Machine-learning estimates for possibly hypothetical materials (not calculations):

Calculations on I4/mcm CsN3(112) on P63/mmc PtSn(10-10) with ML-r²SCAN+rVV10 (remark: this method failed a lab check) yield a work of interfacial separation of 0.53 J/m².

Calculations on Pca2₁ ZrO₂ (210) with a Fm3̄m Al (110) overlayer with ML-r²SCAN+rVV10 (remark: this method failed a lab check) yield a work of interfacial separation of 1.38 J/m².

With ML-r²SCAN+rVV10, we obtain for Pnma LaScO₃ (100) with a Pnma Co₂Si (101) overlayer (remark: this method failed a lab check) a work of interfacial separation of 1.81 J/m².

With ML-r²SCAN+rVV10, we obtain for I4̄3d Sc₄C₃ (110) with a Pnma BaBr₂ (100) overlayer, coincidence cell 2 (remark: this method failed a lab check) a work of interfacial separation of 0.93 J/m².

With ML-r²SCAN+rVV10, we obtain for Fm-3m VN(100) on Imma SiB3(100) (remark: this method failed a lab check) a work of interfacial separation of 2.19 J/m².

With ML-r²SCAN+rVV10, we obtain for Pm3̄m BaNbO₃ (100) with a Pm3̄m MgAu (111) overlayer (remark: this method failed a lab check) a work of interfacial separation of 1.53 J/m².

With ML-r²SCAN+rVV10, we obtain for P3̄m1 Ba₃MgNb₂O₉ (112̄0) with a P4/nmm SnO (001) overlayer (remark: this method failed a lab check) a work of interfacial separation of 0.43 J/m².

Calculations on Fd3̄m La₂Hf₂O₇ (110) with an I4/m Ga₂Te₅ (101) overlayer with ML-r²SCAN+rVV10 (remark: this method failed a lab check) yield a work of interfacial separation of 0.57 J/m².

With ML-r²SCAN+rVV10, we obtain for F4̄3m ZnTe (110) with a P6₃/mmc AuSn (101̄1) overlayer (remark: this method failed a lab check) a work of interfacial separation of 0.68 J/m².

Calculations on I-42d SiO2(100) on Pnma GeS(100) with ML-r²SCAN+rVV10 (remark: this method failed a lab check) yield a work of interfacial separation of 1.02 J/m².

With ML-r²SCAN+rVV10, we obtain for F4̄3m ZnSe (110) with a Cmcm ZrGe₂ (021) overlayer (remark: this method failed a lab check) a work of interfacial separation of 0.61 J/m².

Calculations on P4̄m2 Ga₂AsP (100) [zincblende (110)] with an I4/mmm Mn₂Au (001) overlayer with ML-r²SCAN+rVV10 (remark: this method failed a lab check) yield a work of interfacial separation of 1.95 J/m².

With ML-r²SCAN+rVV10, we obtain for P4₂/mnm SnO₂ (100) with a P4/nmm BiOF (001) overlayer (remark: this method failed a lab check) a work of interfacial separation of 0.75 J/m².

With ML-r²SCAN+rVV10, we obtain for Fm3̄m Au (111) with a Pm3̄m MgAu (100) overlayer (remark: this method failed a lab check) a work of interfacial separation of 2.44 J/m².

With ML-r²SCAN+rVV10, we obtain for I4/mmm Ba₂ZrO₄ (001) with a Cmcm ZrGe₂ (010) overlayer (remark: this method failed a lab check) a work of interfacial separation of 1.14 J/m².

With ML-r²SCAN+rVV10, we obtain for Fm3̄m AgCl (100) with a P4̄m2 HgCdTe₂ (001) [zincblende (100)] overlayer, coincidence cell 2 (remark: this method failed a lab check) a work of interfacial separation of 0.44 J/m².

Calculations on Fm-3m Rh(110) on Fddd Sc2S3(001) with ML-r²SCAN+rVV10 (remark: this method failed a lab check) yield a work of interfacial separation of 2.27 J/m².

Calculations on P4/nmm LaSF (101) with a F4̄3m ZnS (111)B overlayer, coincidence cell 3 with ML-r²SCAN+rVV10 (remark: this method failed a lab check) yield a work of interfacial separation of 0.98 J/m².

Calculations on Fm3̄m NaF (100) with a Fm3̄m ThN (111) overlayer with ML-r²SCAN+rVV10 (remark: this method failed a lab check) yield a work of interfacial separation of 0.55 J/m².

Calculations on R-3m SrZrN2(10-14) on Pm-3m LaSn3(100) with ML-r²SCAN+rVV10 (remark: this method failed a lab check) yield a work of interfacial separation of 1.22 J/m².

Calculations on C2/m Ga₄SnO₈ (001) with a Pm3̄m PrHg (110) overlayer with ML-r²SCAN+rVV10 (remark: this method failed a lab check) yield a work of interfacial separation of 2.41 J/m².

With ML-r²SCAN+rVV10, we obtain for I41/a BaAu2O4(110) on F-43m NbNaSb(110) (remark: this method failed a lab check) a work of interfacial separation of 3.45 J/m².

With ML-r²SCAN+rVV10, we obtain for Fm3̄m Li₂Te (111) with a Pnma YAlO₃ (100) overlayer (remark: this method failed a lab check) a work of interfacial separation of 0.80 J/m².

With ML-r²SCAN+rVV10, we obtain for Fm3̄m SrS (100) with a P4/mmm MnPt (110) overlayer (remark: this method failed a lab check) a work of interfacial separation of 1.17 J/m².

With ML-r²SCAN+rVV10, we obtain for Fm3̄m CoSi₂ (111) with a P4/mmm SrNb₄O₆ (001) overlayer (remark: this method failed a lab check) a work of interfacial separation of 1.49 J/m².

Calculations on I4̄2d AgInTe₂ (110) with a P6₃/mcm Zr₅Si₃ (0001) overlayer with ML-r²SCAN+rVV10 (remark: this method failed a lab check) yield a work of interfacial separation of 2.16 J/m².

With ML-r²SCAN+rVV10, we obtain for P4mm PbTiO₃ (100) with a Fm3̄m MgO (100) overlayer (remark: this method failed a lab check) a work of interfacial separation of 1.94 J/m².

Calculations on Fm3̄m RbI (110) with a P6₃/mmc Zr₂InN (0001) overlayer with ML-r²SCAN+rVV10 (remark: this method failed a lab check) yield a work of interfacial separation of 0.63 J/m².

Calculations on Fd3̄m Ge (100) with a Fm3̄m MgSe (100) overlayer, coincidence cell 2 with ML-r²SCAN+rVV10 (remark: this method failed a lab check) yield a work of interfacial separation of 0.66 J/m².

With ML-r²SCAN+rVV10, we obtain for I41/amd YSi2(001) on I41/amd Sn(100) (remark: this method failed a lab check) a work of interfacial separation of 1.28 J/m².

Calculations on F4̄3m CuBr (110) with a P6₃/mmc Ti₂AlC (0001) overlayer with ML-r²SCAN+rVV10 (remark: this method failed a lab check) yield a work of interfacial separation of 2.88 J/m².

Calculations on P6₃/mmc Al₅C₃N (0001) with a P6₃/mmc Cr₂AlC (0001) overlayer with ML-r²SCAN+rVV10 (remark: this method failed a lab check) yield a work of interfacial separation of 2.33 J/m².